Si₀.₁₂₅Ge₀.₈₄₃₇₅Sn₀.₀₃₁₂₅/MgSe₁₋ₓTeₓ (x = 0.5625) heterojunction, coherently strained to (110)-oriented Cd₀.₃₇₅Mg₀.₆₂₅Se
functional: ML-HSE06 + SOC
remark: this method failed a lab check
conduction-band offset (MgSe₀.₄₃₇₅Te₀.₅₆₂₅ minus Si₀.₁₂₅Ge₀.₈₄₃₇₅Sn₀.₀₃₁₂₅): 1.3 eV

amorphous niobium aluminum strontium yttrium oxide (Nb₀.₃₉Al₀.₂₆Sr₀.₁₈Y₀.₁₇O₁.₈)
functional: ML-r2SCAN+rVV10
remark: a learned potential made the glass
mass density: 4.5 g/cm3

Zn₂Cr₅Ni₅B₄ in P4/nmm, #129
functional: ML-r2SCAN
predicted band-gap energy: 0.0 eV

(1 0 3) HfTlV₄Te₄Se₆ surface in I4/mmm, #139
functional: ML-r2SCAN
surface energy: 0.3 J m-2

fcc Pt(100) deposited on orthorhombic BaZnOS(010)
functional: ML-r2SCAN+rVV10 with HSE06 band edges
remark: this method failed a lab check
n-type Schottky barrier: 1.3 eV

Fe₃NiAs in Pm-3m, #221, V_{As}× defect, As-rich
functional: ML-r2SCAN
formation energy E_f: 1.4 eV

VNb₄P₅ in Pmn2₁, #31
functional: ML-r2SCAN
B_0: 177 GPa

Ti2Mo6Al in P-3m1, (12-32) surface
functional: ML-r2SCAN
WF: 4.1 eV

ZrTiSi in P4/nmm, (001) surface
functional: ML-RPBE
H adsorption energy (RPBE): -0.4 eV

amorphous Si55La30Al8Ti7 oxide
functional: ML-r2SCAN
remark: a learned potential made the glass
ΔE_form: -3.2 eV per atom

Pd₃Br₂O₃F₄ in R3, #146, V_{O} defect, under the most favorable growth conditions for the defect
functional: ML-r2SCAN+rVV10 with HSE06 band edges
remark: further charges may be stable
formation energy with the Fermi level at midgap: 1.1 eV

single-layer PbI₂ supported on In(101)
functional: ML-r2SCAN+rVV10 with HSE06 band edges
remark: this method failed a lab check
n-type Schottky barrier: -0.3 eV

leiteite zinc metaarsenite, Li_{Zn} defect
functional: ML-DD-RSH-CAM
remark: further charges may be stable
(-/0) acceptor level above the valence band: 1.7 eV

NdAgO₂ in R-3m, #166
functional: ML-r2SCAN
isotopically pure average lattice thermal conductivity at 300 K (r2SCAN, BTE): 11 W/m-K

YHf₂Si₂ in P-3m1, #164
functional: ML-r2SCAN
electron-phonon resistivity at 300 K: 34 μΩ-cm

SrSiGe₄Pt₉Rh₂ in C2/m, #12
functional: ML-r2SCAN
enthalpy of formation: -0.6 eV per atom

Pd₂AgS₄ homobilayer
functional: ML-r2SCAN+rVV10
remark: this method failed a lab check
separation energy per unit area: 0.49 J m-2

NbTe₂ homobilayer
functional: ML-r2SCAN+rVV10
remark: this method failed a lab check
separation energy per unit area: 0.45 J m-2

CaZrSe3 in Pnma
functional: ML-r2SCAN and r2SCAN+rVV10
ε_s: 31

MnVGeO4 in Imma
functional: ML-r2SCAN+U
modulus of elasticity in shear: 65 GPa

Ba2Ag2Au in P4/mbm
functional: ML-r2SCAN
plasma frequency: 3.3 eV

V(110) in contact with YAlO₃(001)
functional: ML-r2SCAN+rVV10 with HSE06 band edges
n-type Schottky barrier: 2.7 eV

amorphous Zr-Ta-O (cation ratio Zr:Ta = 96:4)
functional: ML-r2SCAN
remark: a learned potential made the glass
static dielectric constant: 24

(10-14) Ag₃ScO₃ surface in R-3c, #167
functional: ML-r2SCAN
E_vac − E_VBM: 5.2 eV

Mo₆GaGe in Pm-3, #200
functional: ML-r2SCAN
B_0: 250 GPa

Ca2Si in Pnma, P on Si's site, in the growth that favours it most
functional: ML-r2SCAN with HSE06 band edges
remark: further charges may be stable
formation energy with the Fermi level at midgap: 0.0 eV

amorphous zinc tin silicon indium oxide (Zn₀.₃₆Sn₀.₃₄Si₀.₁₈In₀.₁₂O₁.₅₈)
functional: ML-r2SCAN
remark: a learned potential made the glass
static dielectric constant: 12

Si₁₁TeN₄O₁₅ in P6₃/mmc, #194, V_{O} defect
functional: ML-DD-RSH-CAM
remark: further charges may be stable
(0/+) donor level above the valence band: 2.3 eV

Ta₂Ru₅SiB₂ in P2/m, #10
functional: ML-r2SCAN
predicted band-gap energy: 0.0 eV

AsS in Pbcn, N on S's site, in the growth that favours it most
functional: ML-r2SCAN+rVV10 with HSE06 band edges
remark: further charges may be stable
formation energy with the Fermi level at midgap: 2.3 eV

amorphous Se-As-Ga (36 at.% As and 10 at.% Ga, balance Se)
functional: ML-r2SCAN
remark: a learned potential made the glass
static dielectric constant: 13

amorphous aluminum zirconium yttrium oxide (Al₀.₅₃Zr₀.₂₈Y₀.₁₉O₁.₆₄)
functional: ML-r2SCAN+rVV10
remark: a learned potential made the glass
mass density: 4.3 g/cm3